Estimates for ideal, clean interfaces

Compound & Functional & Remark & Work of interfacial separation [J/m^2] \\
\hline
I4/m Ti5Te4(110) on top of Pbcn FeAl3Si2(100) & surrogate r2SCAN+rVV10 & - & 0.87 \\
P-31m Ta2N(0001) on top of Pbcm PbO(100) & surrogate r2SCAN+rVV10 & this method failed a lab check: work of separation & 1.09 \\